# Approximate values from a learned model for materials that may not exist (not calculations)

Th4Mn4Te9Se3 (space group Pnnm) by ML-r²SCAN shifted to the HSE06 gap -> refractive index at 589 nm 4.01
ordered K1.25Rb3.75TeAuO2 (space group No. 8) by ML-r²SCAN+rVV10 shifted to the HSE06 gap -> refractive index at 589 nm 2.02
LaVO4 (space group No. 88) by ML-r²SCAN shifted to the HSE06 gap -> refractive index at 589 nm 2.18
CuC4O2Br2 (space group P21/c) by ML-r²SCAN+rVV10 shifted to the HSE06 gap -> refractive index at 589 nm 1.98
Tl3Bi2Cl9 (space group No. 150) by ML-r²SCAN+rVV10 shifted to the HSE06 gap -> refractive index at 589 nm 2.16
BaRu2Pb5F22 (space group Imma) by ML-r²SCAN shifted to the HSE06 gap -> refractive index at 589 nm 1.78
ordered Mg0.25Zn0.75Br2 (space group No. 81) by ML-r²SCAN shifted to the HSE06 gap -> refractive index at 589 nm 1.88
Tl2Sr4O6(CO3) (space group No. 8) by ML-r²SCAN shifted to the HSE06 gap -> refractive index at 589 nm 1.99
C4H10N3O5P (space group No. 2) by ML-r²SCAN+rVV10 shifted to the HSE06 gap -> refractive index at 589 nm 1.67
Li4ZnU3N8 (space group No. 166) by ML-r²SCAN shifted to the HSE06 gap -> refractive index at 589 nm 2.96
C15H12Cl2Rh2 (space group No. 2) by ML-r²SCAN+rVV10 shifted to the HSE06 gap -> refractive index at 589 nm 2.15
InPa3O8 (space group No. 166) by an ML model of an independent-particle absorption spectrum (r²SCAN+rVV10, shifted to HSE06's gap) -> refractive index at 589 nm 2.51